Estimated by a model fitted to DFT

## polar orthorhombic HfO2, S-on-O substitution adjacent to the K_i defect
ML-estimated HSE06 results
remark: shallow levels aren't counted
E_C − ε(+3/+1): 4.21 eV

## rutile TiO2 [P42/mnm], Li-on-Ti substitution with Cr at an interstitial site as its nearest neighbour
estimated HSE06 results
remark: shallow levels aren't counted
-1/-2 thermodynamic level below the CBM: 0.84 eV

## 4H-SiC, nearest-neighbour configuration of F occupying one C site and substitutional S on the C site
surrogate HSE06 results
remark: shallow levels aren't counted
E_C − ε(0/-1): 0.06 eV

## θ-Al2O3, complex of a Fe atom occupying an Al site and a F interstitial
ML-estimated HSE06 results
remark: shallow levels aren't counted
E_C − ε(0/-1): 4.64 eV

## diamond, interstitial Fe next to interstitial H
ML-estimated HSE06 results
remark: shallow levels aren't counted
transition level below conduction band (+1/0): 2.31 eV

## Si2N2O [Cmc21], F on O's site next to W on Si's site
ML-HSE06 results
remark: shallow levels aren't counted
energy of the +2/+1 transition below the conduction band bottom: 5.1 eV

## monoclinic ZrO2 [P21/c], vacancy of O next to interstitial F
surrogate HSE06 results
remark: shallow levels aren't counted
+2/+1 thermodynamic level below the CBM: 4.66 eV